Compound & Symmetry & System & Theory & Remark & Result \\
\hline
orthorhombic ScGaAs$_{2}$ & #26 & - & an ML model of an optimally tuned hybrid with spin-orbit coupling & - & estimated band gap E$_{g}$ 1.42 eV \\
Nb32Re3Os & R-3m & - & ML-r²SCAN & - & estimated band gap E$_{g}$ 0.00 eV \\
YLuO3/LaScO3 on LaLu0.75Y0.25O3(001) & - & - & an ML model of a dielectric-dependent hybrid with spin–orbit coupling & this method failed a lab check & conduction band offset E$_{c}$(LaScO$_{3}$) − E$_{c}$(YLuO$_{3}$) -0.45 eV \\
tetragonal Ca$_{2}$IrN$_{2}$ & #139 & (110) slab & ML-r²SCAN & - & electron work function 3.12 eV \\
monoclinic Cs$_{2}$Rb$_{2}$Na$_{3}$In$_{2}$Ag$_{3}$O$_{8}$ & #12 & $\mathrm{O_{i}}$ & ML-r²SCAN with HSE06 band edges & further charges may be stable & transition level ε(+/0) measured from the VBM 0.42 eV \\
trigonal Ta$_{3}$In$_{5}$S$_{6}$I$_{3}$Br$_{5}$ & #156 & (01-12) slab, from the bulk band edges & ML-HSE & - & ionisation energy 5.46 eV \\
orthorhombic Li$_{2}$SiSe$_{3}$ & #36 & - & ML-r²SCAN+rVV10 & without LO-TO splitting & ω$_{max}$(Γ) 486 1/cm \\
BaSnO$_{3}$(110) (Pm-3m)/CuSbS$_{2}$(001) (Pnma) & - & - & ML-r²SCAN+rVV10 & this method failed a lab check & ideal work of separation 0.89 J/m^2 \\